Estimates from a network trained on simulations (not simulated directly)

We ran ML-r2SCAN+rVV10 on monoclinic Rb₇Pa₇Si₂Se₁₅O₁₀ in P2₁/m and found that its electron band mass is 24.3 m0. We ran ML-r²SCAN on Na3Sc2UPt2Se2S8 in Pc and found that its electron band mass is 2.21 m0. We ran ML-r²SCAN on monoclinic RbBa₃Li₃Se₁₁ in Cc and found that its electron band mass is 0.66 m0. We ran ML-r²SCAN on Mg2Si5O12 in I222 and found that its electron band mass is 0.54 m0. When Mg2OBr2 in Pnma is calculated with ML-r2SCAN, without spin-orbit coupling, over all directions, the electron band mass is 0.31 m0. We ran ML-r2SCAN+rVV10 on La8BrN7O32 in Immm and found that its electron band mass is 12.6 m0. When monoclinic LiCaCr₃PO₈ in C2 is calculated with ML-r2SCAN+U, the electron band mass is 6.0 m0. When tetragonal TlCu₂TaSe₄ in P-42m is calculated with ML-r2SCAN+rVV10, the electron band mass is 0.92 m0. When triclinic C₁₉H₁₈OSe in P-1 is calculated with ML-r2SCAN+rVV10, the electron band mass is 5.5 m0. When monoclinic Ag₄In₃Al(SeO₄)₈ in C2/m is calculated with ML-r²SCAN, the electron band mass is 0.45 m0. When AgH30C22S3O9 in P212121 is calculated with ML-HSE06 with spin-orbit coupling where it matters, over all directions, the electron band mass is 11.0 m0. We ran ML-r2SCAN+U on triclinic Sr₂MgNb₂NiO₉ in P-1 and found that its electron band mass is 2.64 m0.